Estimated by a model fitted to DFT

{"formula": "Fm3̄m CaF₂(110)/Cmc2₁ ZrGeTe₄(010) interface", "xc": "ML-predicted r2SCAN+rVV10", "work of separation [J m⁻²]": 0.21}
{"formula": "I4/mcm CuAl₂(211)/P6₃/mmc K₃P(101̄0) interface", "xc": "ML-predicted r2SCAN+rVV10", "remark": "this method failed a lab check: work of separation", "work of separation [J m⁻²]": 0.89}